# Properties predicted by machine learning for real and hypothetical materials

We ran ML-hybrid DFT (HSE06) on Cu2ZnSiTe3S [R-3m, no. 166] and found that its μ_0M_s is 0.004 T.
We ran ML-r²SCAN+SOC on Al2SiB2 [Pnma, no. 62] and found that its band gap Eg including spin-orbit coupling (r2SCAN) is 0.29 eV.
When AlNi6Ga6 [Immm] is calculated with ML-DFT (r2SCAN), the density of electronic states at εF is 0.416 per eV per atom.
When Na2MgPo2 [Ibam, no. 72] is calculated with ML-r²SCAN shifted to the HSE06 gap+SOC, the birefringence in the long-wavelength limit is 0.052.
We ran ML-DFT (r2SCAN) on GeFe4Zn8 [I4/mmm, no. 139] and found that its solar absorptance at zero transmittance is 38.6 %.
We ran ML-DFT (r2SCAN) on Cr3Co26Si6C [I4mm, no. 107] and found that its interband contribution to ε2 at 0.75 eV is 60.
We ran ML-DFT (r2SCAN) on Nb2O5 [C2/c] and found that its birefringence δ is 0.239.
When Cs2KTaTe4 [Fddd, no. 70] is calculated with ML-DFT (r2SCAN), the predicted Eg^SOC is 1.60 eV.
When the interface of Zn0.125Cd0.875S0.5625Te0.4375 with Al0.4375Ga0.5625As0.4375Sb0.5625 (substrate: GaAs0.5Sb0.5(001)) is calculated with ML-HSE06+SOC, the predicted band gap of Zn0.125Cd0.875S0.5625Te0.4375 is 1.29 eV.
We ran ML-r²SCAN+rVV10 with HSE06 band edges on P63mc InN(11-20) on P-3m1 Pr2O2S(0001), fit 2 (remark: 4f levels left out) and found that its conduction band discontinuity ΔEc (positive if higher in InN) is -2.65 eV.
When Fr2Li2MgP2 [R-3m] is calculated with ML-r²SCAN+rVV10, the c-axis electron effective mass is 0.255 m_0.
We ran ML-hybrid DFT (HSE06) on P vacancy in Sc2O(PO4) [P-1] (remark: further charges may be stable) and found that its Ec − ε(0/+1) is 3.13 eV.